formula; functional; remark; work of separation [J/m²]
orthorhombic Sb2S3 (100) on hexagonal MoSe2 (0001); ML-r2SCAN+rVV10; this method failed a lab check; 0.26
Pnma ZrGe(001) on P-4m2 CdZnTe2(100) [zincblende (110)], fit 3; ML-r2SCAN+rVV10; this method failed a lab check; 0.94
Cmcm TiSi2(010) on Fm-3m CaF2(111); ML-r2SCAN+rVV10; this method failed a lab check; 0.73
P2/c MgWO4(110) on Pm-3m ScF3(110); ML-r2SCAN+rVV10; this method failed a lab check; 1.28